formula & space group & functional & conduction-band effective mass [m_e] \\
\hline
C7H5N4Tl & #15 & ML-r2SCAN+rVV10 & 4 \\
AlZrF7 & C2 & ML-r2SCAN & 8 \\